Read every value below as a machine-learned estimate of what the stated method would give, not as a calculation or measurement. Some random noise has been added.

Next is the Ag(111)/SrO-ended SrTiO3(001) (cubic perovskite structure) interface after the addition of 7.7e14 atoms/cm² of F (remark: this method failed a lab check: a work of adhesion's change between two substrates), where surrogate r2SCAN+rVV10 puts the relaxed adhesion energy (work per area to split the interface, minimized over which surface keeps the impurity) at 1.2 J/m².
Based on surrogate HSE06, the interstitial-to-cluster binding energy for a dopant-vacancy complex of composition S3V in silicon after capturing one B atom in an interstitial position (remark: all defects neutral) is estimated at about 1.5 eV.
Note on interstitial Li attached to a vacant site bordered by three Al in substitutional positions in Si: interstitial trapping energy (energy before capture minus energy after, neutral charge states throughout) with surrogate HSE06 is 1.56 eV.
When the nearest-neighbour pair of H at a site normally held by Ge and Ba at a site normally held by Si in SiGe (F-43m) is treated with surrogate HSE06, the neutral-pair binding energy is 3.1 eV.
If you need the relaxed separation energy per unit area for the Bi(0001)/rock salt-type VC(001) stack with C at a dose of 3.9e14 cm^-2 between the layers (remark: this method has passed no lab check, and failed one on pairs that react), surrogate r2SCAN+rVV10 gives 0.6 J/m2.
The surrogate HSE06 result for the neutral-interstitial binding energy of the Pd_i defect attached to a single B2V defect in Ge (Fd-3m) is 3.80 eV.
[surrogate r2SCAN] The energy of segregation (dopant at the optimal interface site minus dopant in the semiconductor) for interstitial Cr at the Ag3Sn/Si(001) interface (remark: an idealized interface) is -0.66 eV.
Within the surrogate HSE06 approximation, the interstitial detachment energy (cost of moving the added interstitial far from the cluster, all species neutral) for Cr at an interstitial site held at the vacancy-centred C2V cluster in germanium takes the value 4.2 eV.
